Estimates, from a fitted model

We note that La2Ca3Sr3Si8O25 has an ML-estimated CTE of 7.6 ×10⁻⁶ K⁻¹.
At room temperature, PbMo0.94P0.06O3 has an ML-estimated thermal expansion coefficient of 7.5 ppm/K.